Estimated by a model fitted to DFT

Crystal & Functional & Remark & Work of separation W$_{sep}$ [J/m²] \\
\hline
Im-3m Nb(110) on I4/mmm Ba2ZrO4(001) & surrogate r2SCAN+rVV10 & this method failed a lab check: work of separation & 1.05 \\
R-3c Ti2O3(11-20) on Cmcm YGe(010) & surrogate r2SCAN+rVV10 & - & 1.49 \\
gallium arsenate (01$\bar{1}$2) (P3$_1$21) covered by potassium iodide (100) (Fm$\bar{3}$m) & surrogate r2SCAN+rVV10 & - & 0.35 \\
iron diarsenide (001) (Pnnm) covered by LaCu$_2$(10$\bar{1}$1) (P6/mmm) & surrogate r2SCAN+rVV10 & this method failed a lab check: work of separation & 2.67 \\
niobium diboride (0001) (P6/mmm) covered by titanium disilicide (001) (Cmcm) & surrogate r2SCAN+rVV10 & - & 4.59 \\
Ir$_2$Si(100) (Pnma) covered by yttrium disilicide (001) (I4$_1$/amd) & surrogate r2SCAN+rVV10 & - & 5.2 \\
cobalt monogermanide (100) (C2/m) covered by PdCu$_3$(100) (Pm$\bar{3}$m) & surrogate r2SCAN+rVV10 & - & 2.98 \\
silver indium selenide (101) (I$\bar{4}$2d) covered by BiAlO$_3$(11$\bar{2}$0) (R3c) & surrogate r2SCAN+rVV10 & - & 0.86 \\
CuPd(110) in contact with fluorite-structured thorium dioxide (110) & surrogate r2SCAN+rVV10 & this method failed a lab check: a work of adhesion's change between two substrates & 1.41 \\
silver oxide (110) (Pn$\bar{3}$m) covered by lithium cobalt oxide (0001) (R$\bar{3}$m) & surrogate r2SCAN+rVV10 & - & 1.68 \\
I4/mcm TiSb2(110) on Fm-3m Cu(100) & surrogate r2SCAN+rVV10 & - & 2.23 \\
disilicon dinitride oxide (100) (Cmc2$_1$) covered by molybdenum phosphide (0001) (P$\bar{6}$m2) & surrogate r2SCAN+rVV10 & this method failed a lab check: work of separation & 3.21 \\
Nb$_3$Te(110) (Pm$\bar{3}$n) covered by titanium monoboride (101) (Pnma) & surrogate r2SCAN+rVV10 & - & 4.88 \\
C2/m HgCdO2(100) on Fm-3m Li2Te(110) & surrogate r2SCAN+rVV10 & - & 0.9 \\
barium magnesium fluoride (010) (Cmc2$_1$) covered by Ru$_2$Si(010) (Pnma) & surrogate r2SCAN+rVV10 & this method failed a lab check: work of separation & 0.54 \\
Fm-3m Al(100) on Cmcm KCuO2(010) & surrogate r2SCAN+rVV10 & this method failed a lab check: work of separation & 0.27 \\